1. Zr6Cu3As2Se16 [Fd-3m]: ML-DFT-r2SCAN imaginary dielectric function ε$_{2}$ (interband only) at 0.75 eV 7.2
2. AgAu6Sn [Amm2]: ML-DFT-r2SCAN imaginary dielectric function ε$_{2}$ (interband only) at 0.75 eV 69
3. Y3Pd3Pt [Imm2]: ML-DFT-r2SCAN imaginary dielectric function ε$_{2}$ (interband only) at 0.75 eV 41.5
4. Al$_{3}$Se$_{4}$ [Fd$\bar{3}$m, No. 227]: ML-DFT-r2SCAN imaginary dielectric function ε$_{2}$ (interband only) at 0.75 eV 5.3
5. Lu6SeS4 [P-42m]: ML-DFT-r2SCAN imaginary dielectric function ε$_{2}$ (interband only) at 0.75 eV 43.9
6. Ta$_{25}$Ru$_{9}$Rh$_{6}$ [P4/mmm, No. 123]: ML-DFT-r2SCAN imaginary dielectric function ε$_{2}$ (interband only) at 0.75 eV 63
7. Sb$_{4}$RhZn$_{2}$Pd [R$\bar{3}$m, No. 166]: ML-DFT-r2SCAN imaginary dielectric function ε$_{2}$ (interband only) at 0.75 eV 57
8. Fe3CoSb4 [P-3m1]: ML-DFT-r2SCAN imaginary dielectric function ε$_{2}$ (interband only) at 0.75 eV 43.1